{"compound": "amorphous Si0.66Y0.14Li0.11B0.09O1.72", "method": "ML-r2SCAN with HSE06's shift", "remark": "a learned potential made the glass; this method failed a lab check", "predicted optical band gap (Tauc) [eV]": 6.8}
{"compound": "amorphous Ta0.73Hf0.16Ca0.06Te0.05O2.305", "method": "ML-r2SCAN with HSE06's shift", "remark": "a learned potential made the glass; this method failed a lab check", "predicted optical band gap (Tauc) [eV]": 4.6}
{"compound": "amorphous Ge23S69Sb8", "method": "ML-r2SCAN with HSE06's shift", "remark": "a learned potential made the glass; this method failed a lab check", "predicted optical band gap (Tauc) [eV]": 2.4}
{"compound": "amorphous Ge0.74Ti0.26O2", "method": "ML-r2SCAN with HSE06's shift", "remark": "a learned potential made the glass; this method failed a lab check", "predicted optical band gap (Tauc) [eV]": 4.8}
{"compound": "amorphous Ge38S50Se12", "method": "ML-r2SCAN with HSE06's shift", "remark": "a learned potential made the glass; this method failed a lab check", "predicted optical band gap (Tauc) [eV]": 1.9}
{"compound": "amorphous Ta0.92Te0.08O2.46", "method": "ML-r2SCAN with HSE06's shift", "remark": "a learned potential made the glass; this method failed a lab check", "predicted optical band gap (Tauc) [eV]": 4.5}
{"compound": "amorphous S47Sb31Si22", "method": "ML-r2SCAN with HSE06's shift", "remark": "a learned potential made the glass; this method failed a lab check", "predicted optical band gap (Tauc) [eV]": 1.1}
{"compound": "amorphous Si49Lu30Fe21 oxide", "method": "ML-r2SCAN with HSE06's shift", "remark": "a learned potential made the glass; this method failed a lab check", "predicted optical band gap (Tauc) [eV]": 4.6}
{"compound": "amorphous 61.1WO3–23.6La2O3–15.3Ta2O5 (mol%)", "method": "ML-r2SCAN with HSE06's shift", "remark": "a learned potential made the glass; this method failed a lab check", "predicted optical band gap (Tauc) [eV]": 4.4}
{"compound": "amorphous Sb6Se80S14", "method": "ML-r2SCAN with HSE06's shift", "remark": "a learned potential made the glass; this method failed a lab check", "predicted optical band gap (Tauc) [eV]": 1.4}
{"compound": "amorphous Al10Se32Te58", "method": "ML-r2SCAN with HSE06's shift", "remark": "a learned potential made the glass; this method failed a lab check", "predicted optical band gap (Tauc) [eV]": 0.7}
{"compound": "amorphous Nb0.51Ti0.26La0.23O2.14", "method": "ML-r2SCAN with HSE06's shift", "remark": "a learned potential made the glass; this method failed a lab check", "predicted optical band gap (Tauc) [eV]": 4.3}
{"compound": "amorphous Si94Fe6 oxide", "method": "ML-r2SCAN with HSE06's shift", "remark": "a learned potential made the glass; this method failed a lab check", "predicted optical band gap (Tauc) [eV]": 5.9}
{"compound": "amorphous Ga0.73Sn0.17W0.1O1.735", "method": "ML-r2SCAN with HSE06's shift", "remark": "a learned potential made the glass; this method failed a lab check", "predicted optical band gap (Tauc) [eV]": 3.7}
{"compound": "amorphous Si60Au40 oxide", "method": "ML-r2SCAN with HSE06's shift", "remark": "a learned potential made the glass; this method failed a lab check", "predicted optical band gap (Tauc) [eV]": 4.0}
{"compound": "amorphous BAlOxNy (B:Al = 70:30, O:N = 76:24)", "method": "ML-r2SCAN with HSE06's shift", "remark": "a learned potential made the glass; this method failed a lab check", "predicted optical band gap (Tauc) [eV]": 5.6}